Every entry in this file is a machine-learned estimate of what the listed functional would return, not a calculated or measured result. Some random noise has been added.

Note on a vacant site bordered by one Te and three Al in substitutional positions in silicon: total binding energy (neutral cluster relative to all its separate neutral parts, positive if bound) with estimated HSE06 is about 6.3 eV.
Turning to the nearest-neighbour configuration of a single Ru atom replacing Si and an interstitial Na atom in SiGe, the estimated HSE06 pair binding energy (energy of the isolated neutral defects minus that of the neutral pair) amounts to 1.3 eV.
Note that the estimated HSE06 capture energy (drop in energy on adding one neutral interstitial to the neutral cluster) for the defect in germanium made by adding an extra vanadium atom between lattice sites to a cluster of four As substituted next to a vacancy is 2.5 eV.
In the estimated HSE06 description of the Na-on-Si substitution in the first coordination shell of the Sc interstitial in SiGe (F-43m), the pair binding energy (energy of the isolated neutral defects minus that of the neutral pair) is 3.41 eV.
For a system consisting of a defect pair in Ge (Fd-3m) with the vanadium interstitial next to Zr substituting for Ge, the estimated HSE06 pairing energy (isolated neutral defects minus neutral pair, positive if bound) is 1.8 eV.
In the estimated HSE06 description of Zn at a site normally held by Si with Ru at an interstitial site as its nearest neighbour in SiGe, the pairing energy (isolated neutral defects minus neutral pair, positive if bound) is 2.1 eV.
Our estimated HSE06 estimate of the neutral binding energy (referenced to the two isolated neutral defects, positive if pairing is favoured) for SiGe (F-43m) with one P atom in place of a host Si atom sitting right next to one Cu atom in an interstitial position is 0.4 eV.
The pair binding energy (neutral charge states, negative if unbound) that estimated HSE06 assigns to an extra Na atom between lattice sites next to the Au-on-Ge substitution in germanium is 1.3 eV.
For the Ga2V cluster in silicon with one Na atom in an interstitial position attached, the estimated HSE06 neutral-interstitial binding energy is 2.4 eV.
The estimated HSE06 functional places the pair stabilization energy (energy saved by combining two neutral defects into a neutral complex) for silicon with the Pd interstitial sitting right next to Mn at an interstitial site at about 1.0 eV.
Question: For the Ti_i defect trapped by a vacancy with four N on neighbouring lattice sites in Ge, what is the incremental binding energy (separate cluster and interstitial minus the combined complex, all neutral) in estimated HSE06? Answer: 2.8 eV.
The estimated HSE06 value of the pair binding energy (energy of the isolated neutral defects minus that of the neutral pair) for the 1NN complex of one Ga atom in place of a host Si atom with a single Ta interstitial in Si (Fd-3m) is 1.5 eV.
Entry for substitutional Ag on the Ge site in the first coordination shell of an interstitial Nb atom in SiGe, ordered as zinc blende (the real alloy is random) (remark: all defects neutral): estimated HSE06 binding energy = about 1.7 eV.
Using estimated HSE06, we find that the association energy (energy released on pairing, with all species neutral) for the first-neighbour pair formed by the Co_i defect and Ba occupying one Ge site in SiGe is about 2.4 eV.
For an interstitial Au atom added to a monovacancy with one Sb substituted in its first shell in germanium (remark: all defects neutral), the estimated HSE06 incremental interstitial binding energy is about 3.7 eV.
The table lists the estimated HSE06 interstitial detachment energy (cost of moving the added interstitial far from the cluster, all species neutral) for Si containing a single Na interstitial attached to a complex of one vacancy and one B on adjoining lattice sites as 3.01 eV.
Applied to one Be atom in place of a host Ge atom immediately neighbouring Ni substituting for Si in SiGe, ordered as zinc blende (the real alloy is random), estimated HSE06 gives the association energy (energy released on pairing, with all species neutral) as 0.5 eV.
